Machine-learning estimates, not calculations

estimated HSE06 predicts that the first-neighbour pair formed by an extra O atom between lattice sites and the Cd-on-Hf substitution in monoclinic HfO2 (remark: shallow levels aren't counted) has a transition level above valence band (0/-1) of 1.58 eV.